Estimates, from a fitted model

# ML-estimated atomic volume [Å³ per atom]; ML-estimated room-temperature thermal conductivity [W/mK]
K$_{2}$In$_{2}$Sb$_{2}$O$_{7}$, 17.04 1.8
Ca$_{2}$BiAlO$_{6}$, 11.65 3.2
DyBaH$_{3}$SO$_{7}$, 11.72 1.1
Mg(BrO$_{3}$)$_{2}$·2H$_{2}$O, 11.71 1.6
PdSeI, 26.6 3.1
CsKTa$_{2}$O$_{6}$, 13.72 5.0
Cs2F6RbTi, 20.0 0.77
Sm$_{2}$V$_{2}$Cl$_{2}$O$_{7}$, 16.15 3.6